Calculated results with some random noise added

Within approximate HSE06, the O_C-V_Si pair in 4H-SiC (remark: v_Si can rearrange into a lower defect) is found to have a pair binding energy (O_C(+2) + v_Si(-1) → O_C–v_Si(+1)) of 3.77 eV. A nearest-neighbor pair of Ti on the Hf site and a C_O substitution in polar orthorhombic HfO2 was studied in approximate HSE06, where its binding energy of the neutral pair equals 0.78 eV.